Values estimated by a neural network for real and hypothetical materials (not first-principles results).

* scandium orthoniobate (P-421m): ML-r2SCAN enthalpy of formation -3.34 eV atom⁻¹
* La4Ta3Ti3PtC4S2 (Pm): ML-r2SCAN enthalpy of formation -0.96 eV atom⁻¹